Estimates, from a fitted model

For each compound: ML-estimated bulk modulus B [GPa]; ML-estimated mean atomic volume [Å³/atom]
ZnMn<sub>2</sub>S<sub>4</sub> | 77 18.75
I4/mmm NdIn7Au2 | 66 23.6
Ir<sub>0.95</sub>N<sub>0.05</sub> | 352 13.92
ordered Sn<sub>1.5</sub>Si<sub>1.5</sub>CrS<sub>6</sub> | 33.1 21.9
Bi<sub>4</sub>P<sub>2</sub>O<sub>11</sub> | 78 13.86
Ta<sub>0.95</sub>P<sub>0.05</sub>N<sub>0.927</sub> | 332 10.97
Ni<sub>1.84</sub>Mg<sub>0.16</sub>GeO<sub>4</sub> | 198 10.00
Y<sub>0.85</sub>Sr<sub>0.15</sub>CoO<sub>3</sub> | 197 10.50
Nb<sub>2</sub>CoCu<sub>10</sub>Sn<sub>4</sub> | 130 14.65
Mg2Nb | 77 20.0
GaP2N4 | 148 11.20
Co<sub>0.65</sub>Ga<sub>0.35</sub>AsO<sub>4</sub> | 79 12.19
La6CeC9N19 | 88 14.79
KEuCl3 | 23.8 30.8
CeRu2P2 | 116 16.44
Bi<sub>2</sub>Se<sub>2.8</sub>S<sub>0.2</sub> | 40.1 28.1
CrSI | 18.7 25.0
Nb<sub>2</sub>H | 178 12.76
Na2Zn(CO3)2 | 64 10.77
Ba<sub>3</sub>PN | 34.7 29.9
NaSmO2 | 86 14.69
R-3m Be2Ni3P | 185 9.73
Pr2Si4N6C | 153 12.22
SrCrTiP<sub>3</sub>O<sub>12</sub> | 84 12.56